Output of a DFT surrogate for materials that may not exist

ML-r2SCAN run on KTbS2 (R-3m, #166) finished: hole Frohlich coupling = 2.3
ML-r2SCAN run on AlBN2 (P-1, #2) finished: hole Frohlich coupling = 2.1
ML-r2SCAN run on In2SbP (I-42d, #122) finished: hole Frohlich coupling = 0.16
ML-r2SCAN run on Mn2AuCdF6 (C2/m) finished: hole Frohlich coupling = 6
ML-r2SCAN+rVV10 and r2SCAN run on Ba2SrTe6Ir6Se6 (P-1, #2) finished: hole Frohlich coupling = 1.0
ML-r2SCAN run on Ca4Cu2O7 (P21/c) finished: hole Frohlich coupling = 2.4
ML-r2SCAN+rVV10 and r2SCAN run on Li2CaGeSe4 (I-42m) finished: hole Frohlich coupling = 1.6
ML-r2SCAN+rVV10 and r2SCAN run on Cs2AgYCl6 (Fm-3m) finished: hole Frohlich coupling = 6
ML-r2SCAN+rVV10 and r2SCAN run on Na3(TeO3)(OH) (P21/m) finished: hole Frohlich coupling = 8
ML-r2SCAN run on Ag2TeS3 (P21/c, #14) finished: hole Frohlich coupling = 1.2
ML-r2SCAN run on Ca6InN5 (P63/mcm, #193) finished: hole Frohlich coupling = 3.1
ML-r2SCAN run on RbMg5Ti15ZnO30 (P1, #1) finished: hole Frohlich coupling = 5
ML-r2SCAN run on HgZnSeS (R3m, #160) finished: hole Frohlich coupling = 0.9
ML-r2SCAN+U run on Ba4Mn3Cd8O18 (P-1, #2) finished: hole Frohlich coupling = 4
ML-r2SCAN run on Sr4Ca2Fe6O15 (I41/a, #88) finished: hole Frohlich coupling = 4
ML-r2SCAN run on ZnGa2Se2S2 (P1, #1) finished: hole Frohlich coupling = 1.0